{"compound": "ML WS₂/NbSe₂ interface", "method": "ML-r2SCAN+rVV10", "unrelaxed work of adhesion [J/m²]": 0.30}
{"compound": "monolayer MoSi2N4 on Nb2CS2", "method": "ML-r2SCAN+rVV10", "unrelaxed work of adhesion [J/m²]": 0.33}
{"compound": "ML GeS/Ir (111) interface", "method": "ML-r2SCAN+rVV10", "unrelaxed work of adhesion [J/m²]": 2.16}
{"compound": "ML MoS₂/VSe₂ interface", "method": "ML-r2SCAN+rVV10", "unrelaxed work of adhesion [J/m²]": 0.31}
{"compound": "ML antimonene/Ti (101̄1) interface", "method": "ML-r2SCAN+rVV10", "unrelaxed work of adhesion [J/m²]": 3.66}
{"compound": "ML PtSe₂/Ru (0001) interface", "method": "ML-r2SCAN+rVV10", "unrelaxed work of adhesion [J/m²]": 1.86}
{"compound": "ML PdSe₂/Ir (111) interface", "method": "ML-r2SCAN+rVV10", "unrelaxed work of adhesion [J/m²]": 2.70}
{"compound": "ML HfSe₂/Pd (111) interface", "method": "ML-r2SCAN+rVV10", "unrelaxed work of adhesion [J/m²]": 1.23}
{"compound": "monolayer α-In2Se3 (tetrahedral In down) on Ag(111)", "method": "ML-r2SCAN+rVV10", "unrelaxed work of adhesion [J/m²]": 0.55}
{"compound": "ML GaSe/TiS₂ interface", "method": "ML-r2SCAN+rVV10", "unrelaxed work of adhesion [J/m²]": 0.25}
{"compound": "ML GaSe/Hf (101̄0) interface", "method": "ML-r2SCAN+rVV10", "unrelaxed work of adhesion [J/m²]": 5.00}
{"compound": "ML BiOCl/Ti₃C₂Cl₂ interface", "method": "ML-r2SCAN+rVV10", "unrelaxed work of adhesion [J/m²]": 0.21}